Estimated by a model fitted to DFT

P6/mmm YSi₂(11-20)/P-6m2 MoC(10-10) interface / ML-r2SCAN+rVV10 / work of separation 2.72 J/m²
Im-3m K(110)/P6₃/mmc Re(10-11) interface / ML-r2SCAN+rVV10 / work of separation 1.2 J/m²